Estimates from a network trained on simulations for known or invented materials (not calculations).

formula, space group, system, method, remark, result
crystalline CrN on amorphous HfO2 with 7 O/nm² between them, -, -, ML-r²SCAN, a learned potential made the glass, unrelaxed work of separation 3.3 J/m²
tetragonal Ba₄Ca₆Fe₃Co₂F₃₀, No. 136, -, ML-r²SCAN+U and HSE06, -, static dielectric constant 9
monoclinic MgAlPS, No. 12, -, "ML-HSE06, on the structure from HSEsol", -, electronic permittivity in HSE06 5.1
cubic MgIn₂Se₄ (magnesium indium selenide), No. 227, -, ML-HSE, -, estimated band gap 1.8 eV
interface of SrGeO₃ with CaZr₀.₂₅Sn₀.₇₅O₃ on AgTaO₃(001), -, -, an ML model of a dielectric-dependent hybrid+SOC, this method failed a lab check, electron barrier from the first layer into the second 2.9 eV
Fe on Ga2AsSb(110), -, -, ML-r²SCAN, -, interface energy 3.4 J/m²
NiAl(110) covered by Zr₃Al₃C₅(0001), -, -, ML-r²SCAN+rVV10, this method failed a lab check, work of separation 2.7 J/m²
monoclinic LaRuCo, No. 12, -, ML-r²SCAN, -, plasma frequency 2.5 eV
Zr5Pb3 on GaP(001), -, -, ML-r²SCAN, -, interface energy -0.5 J/m²
2L-AlBr₃, -, -, ML-r²SCAN+rVV10, this method failed a lab check, work of separation 0.17 J/m²
amorphous Ta44B32Hf24 oxide, -, -, ML-r²SCAN+rVV10, a learned potential made the glass, formation energy -3.0 eV/atom
melt-quenched amorphous Zr₅₉Ti₄₁, -, -, ML-r²SCAN, a learned potential made the glass, density 5.8 g/cm³
tetragonal ZrBe₄(001) surface, No. 139, -, ML-r²SCAN, -, surface energy 2.5 J/m2
tetragonal ZnGa₂SiAs₄, No. 121, -, ML-r²SCAN+rVV10, -, mean lattice thermal conductivity with one isotope of each element at 300 K by the Boltzmann equation in r2SCAN 26 W/(m K)
trigonal In₂Ga₂Sb₃Se, No. 157, -, ML-HSE, -, estimated band gap 0.1 eV
hexagonal BN(0001) on top of CsF(100), -, -, ML-r²SCAN+rVV10 with HSE06 band edges, -, valence offset (film less substrate) 0.3 eV
"WSe₂(0001) covered by Pt(111), fit 2", -, -, ML-r²SCAN+rVV10, this method failed a lab check, work of separation 1.0 J/m²
triclinic Bi₁₅Sc₁₆OsO₄₈, No. 1, -, ML-r²SCANh, -, electronic permittivity 5.0
interface of In₀.₈₁₂₅Ga₀.₁₈₇₅As with In₀.₁₂₅Al₀.₈₇₅As₀.₆₂₅Sb₀.₃₇₅ on GaSb(110), -, -, ML-HSE06+SOC, this method failed a lab check, hole barrier from the first layer into the second 0.0 eV
monoclinic Tl₄Au₃Te₄(131) surface, No. 12, -, ML-r²SCAN+rVV10, -, surface energy 0.3 J/m2
interface of K₀.₅Ag₀.₅NbO₃ with AgNbO₃ on SrTiO₃(001), -, -, an ML model of a dielectric-dependent hybrid+SOC, this method failed a lab check, hole barrier from the first layer into the second -0.4 eV
trigonal BaMgSn₂S₂O₁₂, No. 149, temperature: 300, ML-r²SCAN, -, mean lattice thermal conductivity with one isotope of each element at 300 K by the Boltzmann equation in r2SCAN 4 W/(m K)
orthorhombic ZrScZnNi₅Sn(001) surface, No. 63, -, ML-r²SCAN, -, adsorption energy of N by r2SCAN -1.1 eV
monoclinic CaNb₂F₁₂, No. 5, -, "ML-r²SCAN, quasi-harmonic to first order", -, mean linear thermal expansion at 300 K by r2SCAN 27 10⁻⁶/K